La2Co4InAl (P-3m1) was studied in ML-r²SCAN, where its Fermi velocity vF (rms) equals 3.6 ×10⁵ m/s. Within ML-r²SCAN, ZrMn4Al2 (Pmmn) is found to have a Fermi velocity vF (rms) of 1.9 ×10⁵ m/s. Sr2CuPd6Sn (C2/m) was studied in ML-r²SCAN, where its Fermi velocity vF (rms) equals 5.7 ×10⁵ m/s. ZrAl4Ge2 (Pnnm) was studied in ML-r²SCAN, where its Fermi velocity vF (rms) equals 5.8 ×10⁵ m/s. Within ML-r²SCAN, SrPd5Sb2 (Immm) is found to have a Fermi velocity vF (rms) of 4.3 ×10⁵ m/s. Sr2AuSc3 (Pmm2) was studied in ML-r²SCAN, where its Fermi velocity vF (rms) equals 2.4 ×10⁵ m/s. Within ML-r²SCAN, Nb3NiGa2 (P4/mmm) is found to have a Fermi velocity vF (rms) of 4.9 ×10⁵ m/s. Within ML-r²SCAN, Sc6SnBi (Fmmm) is found to have a Fermi velocity vF (rms) of 2.6 ×10⁵ m/s. Within ML-r²SCAN, ZrHf2Ta (P4/mmm) is found to have a Fermi velocity vF (rms) of 4.0 ×10⁵ m/s. Within ML-r²SCAN, Sr2ZnScTe5 (Cmc2_1) is found to have a Fermi velocity vF (rms) of 3.0 ×10⁵ m/s. Ag8Pd3Zn (P4/mmm) was studied in ML-r²SCAN, where its Fermi velocity vF (rms) equals 11 ×10⁵ m/s. Sc2NiAu (P4/mmm) was studied in ML-r²SCAN, where its Fermi velocity vF (rms) equals 6.1 ×10⁵ m/s. Within ML-r²SCAN, Ni4AuS8 (F-43m) is found to have a Fermi velocity vF (rms) of 2.7 ×10⁵ m/s. MgIr4Si6 (I-42m) was studied in ML-r²SCAN, where its Fermi velocity vF (rms) equals 6.4 ×10⁵ m/s. TaGa3Si2 (C2/m) was studied in ML-r²SCAN, where its Fermi velocity vF (rms) equals 5.9 ×10⁵ m/s. Within ML-r²SCAN, HfZr3C4 (Pm-3m) is found to have a Fermi velocity vF (rms) of 6.5 ×10⁵ m/s.